ML-DFT (r2SCAN) predicts that Y6Nb10Zn5Pd2Rh (space group Cmmm) has an ωp,min of 1.96 eV.
ML-DFT (r2SCAN) gives CoRhIr (space group I4mm) an ωp,min of 4.73 eV.
ML-DFT (r2SCAN) gives Ni3W2 (space group C2/c) an ωp,min of 2.70 eV.
ML-r2SCAN+U predicts that Zn3Cr(PO4)4 (space group Pm) has an ωp,min of 0.17 eV.
ML-DFT (r2SCAN) predicts that Ni3Al2Si (space group P4/mmm) has an ωp,min of 5.65 eV.
ML-DFT (r2SCAN) gives Ta4Rh9Pt7 (space group Pmm2) an ωp,min of 2.31 eV.
ML-DFT (r2SCAN) gives Sc10Al3GaSb4 (space group Cmce) an ωp,min of 1.11 eV.
ML-DFT (r2SCAN) gives Fe2NiAl4 (space group I4/mmm) an ωp,min of 1.74 eV.
ML-DFT (r2SCAN) predicts that Ca5Pt2In (space group C2/m) has an ωp,min of 2.13 eV.
ML-DFT (r2SCAN) gives Y2NbNi3Si4 (space group P-4m2) an ωp,min of 1.49 eV.
ML-DFT (r2SCAN) gives Y4InZn3 (space group Pmm2) an ωp,min of 1.94 eV.
ML-DFT (r2SCAN) predicts that ZrIr2 (space group I4/mcm) has an ωp,min of 3.91 eV.